A fitted model's guesses:

MgSnSb2 in I-42d
functional: ML-r²SCAN+rVV10
ab-plane effective electron mass: 0.080 mₑ

beryllium selenide in P6422, no. 181, Se_i center, in the growth that favours it most
functional: ML-r²SCAN+rVV10 with HSE06 band edges
remark: further charges may be stable
ΔE_f(q = +1) with the Fermi energy at the VBM: 2.80 eV

LiCu2VS4 in P-42m
functional: ML-DFT-r2SCAN
c-axis hole effective mass: 1.49 mₑ

sodium tetrafluorobromate in I222, no. 23
functional: ML-r²SCAN shifted to the HSE06 gap
η_max of an ideal 0.5 μm thick solar cell (direct transitions only): 0.1 %